Surrogate-model predictions

At the ML-estimated r2SCAN+rVV10 level, Pm-3m Sr3SnO(110) on Fm-3m Cu(111) shows an ideal work of separation of 1.22 J m⁻².

According to ML-estimated r2SCAN+rVV10, Im-3m Na(110) on F-43m Li2AgSb(110) (remark: this method failed a lab check: work of separation) has an ideal work of separation of 0.73 J m⁻².